These calculated values have been blurred a little, so none is exact

According to approximate HSE06, F occupying one N site directly beside one Mn atom in place of a host Ga atom in wurtzite GaN has a +1/-1 level, VBM-referenced of 3.05 eV.
According to approximate HSE06, a vacancy on the O sublattice with Sr at a site normally held by La as its nearest neighbour in rhombohedral LaAlO3 has a ε(+1/0) referenced to the valence band edge of 3.59 eV.